Learned estimates of DFT results for real and hypothetical materials (not simulated directly)

When the Au(100) (Fm-3m)/YScO<sub>3</sub>(001) (Pnma) interface is calculated with ML-r2SCAN+rVV10, the potential step due to the interface dipole is 0.8 eV.
We ran ML-r2SCAN on Y<sub>3</sub>Mg<sub>3</sub>Sn<sub>2</sub>Al (space group P-62m, #189) and found that its position of the lowest plasmon resonance is 13 eV.
We ran ML-r2SCAN on Nd<sub>3</sub>B<sub>4</sub> (space group Immm, #71) and found that its bulk modulus is 63 GPa.
We ran ML-r2SCAN on Zr6BP2 (space group P-62m) and found that its dielectric loss factor ε″ at 633 nm wavelength is 27.
When Ca<sub>2</sub>Co<sub>2</sub>GaC (space group Immm, #71) is calculated with ML-r2SCAN, the maximum sphere-projected spin moment is 1.0 μ_B.
When TlLuP<sub>4</sub>O<sub>12</sub> (space group P2<sub>1</sub>, #4) is calculated with ML-r2SCAN+U shifted to the HSE06 gap, the Abbe value is 57.
When Hf<sub>3</sub>InCN (space group P-3m1, #164) is calculated with ML-r2SCAN, the optical absorption per unit volume of a small spherical particle in water between 700 and 1350 nm is 4.9 μm²/μm³.
When amorphous 43.2Al<sub>2</sub>O<sub>3</sub>-36.9Nb<sub>2</sub>O<sub>5</sub>-19.8HfO<sub>2</sub> (mol%) is calculated with ML-r2SCAN with HSE06's shift (remark: a learned potential made the glass; this method failed a lab check), the n(633 nm) is 1.98.
We ran ML-r2SCAN on C<sub>20</sub>H<sub>13</sub>N<sub>3</sub>S (space group R-3m, #166) and found that its maximum IR mode intensity is 1549 km/mol.
When NiZr2NbN5 (space group P21) is calculated with ML-r2SCAN, the highest magnetic moment on any atom is 1.2 μ_B.
We ran ML-r2SCAN on IrAsS (space group Pca2<sub>1</sub>, #29) and found that its volume per atom is 16 A^3/atom.
When Ni3RhAs8 (space group P2/m) is calculated with ML-r2SCAN, the highest plasma frequency ω<sub>p</sub> in any direction is 4.3 eV.
We ran ML-r2SCAN on SmB2Si2 (space group P4/mbm) and found that its reflectivity at the bottom of the spectral dip is 41 %.
When LaNi4Co8 (space group I4/mmm) is calculated with ML-r2SCAN, the DOS at E<sub>F</sub> is 0.8 per eV per atom.
When Zr2WO7 (space group C2/m) (at 300 K) is calculated with ML-r2SCAN, the lattice thermal diffusivity (D<sub>lat</sub>) is 2.1 mm²/s.
We ran ML-r2SCAN+rVV10 on CoNb<sub>3</sub>Se<sub>8</sub> (space group Pmm2, #25) and found that its ratio of bulk to shear moduli (K/G) is 1.8.
When La9Ca3O2 (space group P-3m1) is calculated with ML-r2SCAN, the interband contribution to ε<sub>2</sub> at 3 eV is 5.4.
When LuWN<sub>3</sub> (space group P2<sub>1</sub>/m, #11) is calculated with ML-r2SCAN, the maximum longitudinal phonon frequency at the Gamma point is 1014 cm⁻¹.
We ran ML-r2SCAN on Y<sub>9</sub>Pu<sub>2</sub>Sc<sub>6</sub>Ni<sub>4</sub> (space group P2<sub>1</sub>/m, #11) and found that its ρ<sub>0λ</sub> along the best axis is 34 ×10⁻¹⁶ Ω m².
We ran ML-r2SCAN on La6FeGe2Se14 (space group P3) and found that its maximum longitudinal phonon frequency at the Gamma point is 303 cm⁻¹.
When FrCs<sub>2</sub>Co<sub>3</sub>F<sub>12</sub> (space group R3m, #160) is calculated with ML-r2SCAN+U, the ab-plane effective electron mass is 26 mₑ.
When Fe<sub>2</sub>Co<sub>4</sub>Ni<sub>4</sub>Sn<sub>5</sub>Se<sub>5</sub> (space group Fmmm, #69) is calculated with ML-r2SCAN, the spectral reflectance R(λ) at 633 nm is 51 %.
We ran ML-r2SCAN on NaCaScSi2O7 (space group P21/m) and found that its E<sub>coh</sub> with spin-orbit coupling is 6.2 eV atom⁻¹.
When Na<sub>2</sub>AgAl<sub>16</sub> (space group R3m, #160) is calculated with ML-r2SCAN, the wavelength of the reflectance dip is 601 nm.